Compound & Method & Interface energy [J/m²] \\
\hline
VPd2 on CdSe(10-10) & ML-r²SCAN & 0.69 \\
WN on InP(001) & ML-r²SCAN & -1.06 \\
3C-SiC(110) contacted by Ni₂B & ML-r²SCAN & 2.01 \\
Si(001) contacted by W₅Si₃, with segregated Ti & ML-r²SCAN & 1.15 \\
AlGaSb₂(110) contacted by Sc & ML-r²SCAN & -1.59 \\
ZnSe(001) contacted by PtSi & ML-r²SCAN & 1.00 \\
Si(110) contacted by ErSb, with segregated Er & ML-r²SCAN & 0.54 \\
ZnS(110) contacted by RuAl & ML-r²SCAN & 1.08 \\
Cd₂SeTe(110) contacted by TiS & ML-r²SCAN & 0.61 \\
AlN(101̄0) contacted by LaIr₅ & ML-r²SCAN & 1.32 \\
ErS on InAlAs2(001) & ML-r²SCAN & 0.18 \\
WSi2 on BeTe(001) & ML-r²SCAN & 2.27 \\
O-terminated diamond(111) contacted by NiAs₂ & ML-r²SCAN & -2.11 \\
3C-SiC(001) contacted by MoN & ML-r²SCAN & -2.61 \\
InAlAs₂(110) contacted by NbB & ML-r²SCAN & 1.65 \\
c-BN(110) contacted by Ti₃Pd₅ & ML-r²SCAN & 2.98 \\
diamond(110) contacted by CuZn & ML-r²SCAN & 4.27 \\
Ta2C on β-Ga2O3(100) & ML-r²SCAN & -0.19 \\
Ti3Sb on F-terminated diamond(110) & ML-r²SCAN & -4.06 \\
NbPd3 on Ge(111) & ML-r²SCAN & 0.22 \\
NiAs2 on Si(110), with segregated Ir & ML-r²SCAN & 0.41 \\
Si(001) contacted by Zr₂Ag, with segregated Cl & ML-r²SCAN & -0.96 \\
InAlAs₂(001) contacted by Mo₂N & ML-r²SCAN & 1.00 \\
BP(110) contacted by ScCu₂Ga & ML-r²SCAN & 0.88 \\